1. AgFeO2(110) (space group I-42d), from the bulk band edges: ML-DFT-r2SCAN ionization energy 5.95 eV
2. Ba3Cu2O5 (space group P-1): ML-DFT-HSE06 estimated band gap 2.67 eV